Compound, Space group, Functional, c-axis hole effective mass [m0]
C6H2K2As2O4, "P-1, No. 2", ML-r2SCAN+rVV10, 5.4
GaNaO6Si2 clinopyroxene, -, ML-r2SCAN, 2.61
Sb3AsO6, R-3m, ML-r2SCAN+rVV10, 3.3
NiAlF5, Immm, ML-r2SCAN, 8.9
Cr9O24P4Pb3, "P-1, No. 2", ML-r2SCAN+U, 12.8
CuInGeSe4, I-4, ML-r2SCAN+rVV10, 0.91
La5N9Si3, "Aea2, No. 41", ML-r2SCAN, 2.31
CAlO3, Pna21, ML-r2SCAN+U, 5.3
Ag2AlGaSe4, "I-4, No. 82", ML-r2SCAN, 0.66
LaYH2I4, P-6m2, ML-r2SCAN+rVV10, 1.58
HRhSb2Ti2, "I-42d, No. 122", ML-r2SCAN, 1.39
Au3Mn3O18SnTe2, "P-31c, No. 163", ML-r2SCAN+U, 4.9
CsGa3Mo8O21, "P-62c, No. 190", ML-r2SCAN, 27.0
K2Rb4S3, "P6_3/mmc, No. 194", ML-r2SCAN+rVV10, 3.6
AlCuS5Y2, "Cmc2_1, No. 36", ML-r2SCAN, 1.76
Ge2HoNa3O7, "P6_3/m, No. 176", ML-r2SCAN, 7.2
Mg4NaO7Sb, "P6_3mc, No. 186", ML-r2SCAN, 7.9
Al2OsRuS8Zn, "P-1, No. 2", ML-r2SCAN, 1.91
YAlCO, P63mc, ML-r2SCAN, 3.9
KLi6O6Sb, "R-3m, No. 166", ML-r2SCAN, 4.1
NaCu3Hf2O6, C2/m, ML-r2SCAN, 10.4
CeNaRbS3, "P2_1/m, No. 11", ML-r2SCAN+rVV10, 5.4
alpha-K3NiO2, -, ML-r2SCAN, 22.8
BaCuLuO6, "P312, No. 149", ML-r2SCAN, 4.8
CaF5Ga, "I-42d, No. 122", ML-r2SCAN+rVV10, 10.0
MgO4PtZn, "Imma, No. 74", ML-r2SCAN, 1.82
H6InO6Rb3, "R-3c, No. 167", ML-r2SCAN, 10.2
AsO7Y3, "Cmcm, No. 63", ML-r2SCAN, 2.62
MnCo2Sb2(PO4)6, R-3, ML-r2SCAN+U, 15.7
CdF16N2Se2Zn, "I422, No. 97", ML-r2SCAN, 5.2
MgNb4Ni3O18W, "C2/c, No. 15", ML-r2SCAN+U, 3.9
NaPS4Zn, "I-4, No. 82", ML-r2SCAN, 1.67